Estimates, from a fitted model

For each compound: ML-estimated atomic volume [Å³ per atom]; ML-estimated Debye temperature [kelvin]; ML-estimated room-temperature thermal conductivity [W/m·K]
Ti2OsH6 | 7.67 458 8
Cs4Rb3SbAs6O20 | 18.28 260 1.2
HgC2O2Cl2.6F0.4 | 20.2 149 0.9
RbAl3FeI9Cl22 | 31.5 133 0.79
Li3EuC3O9 | 10.49 452 3.7
Ba6Ni7 | 30.0 131 4.9
ZnCS3 | 19.49 267 1.7
LaSiS3F (P-62c) | 21.3 303 1.3
Gd2Se4O11 | 14.58 271 1.7
Ca2SiTeO6 (P21/c) | 13.82 413 1.9
SrP2H3.2Li0.8O6 | 11.67 386 1.6
LiBMo2O8 | 12.69 361 2.6
Ca2HgP2H4O8 | 11.51 354 1.2
TaSnRh | 19.18 310 9
LiAgCO3 | 11.35 318 1.2
Ba2.2Ca0.8SbN | 30.6 193 1.1
HfAg2GeBi2Te7 | 29.4 160 0.41
Ce2BiN2 (I4/mmm) | 21.8 223 2.6
ScBi2BrO4 | 16.35 295 1.6
ScSb5Ru3 | 20.1 292 4.7
Li6Ni0.8Zn2.2B4O12 | 9.46 541 3.1
Pr3GaN | 24.3 268 16
K3ZnFe2S6 | 24.7 244 2.1
Ho3Si4Pt4 | 17.32 293 11